Machine-learning estimates, not calculations

Calculations on the tetragonal dihafnium silicide (101)/hexagonal zinc (10-10) interface with estimated r2SCAN+rVV10 yield a work of separation of 2.85 J/m².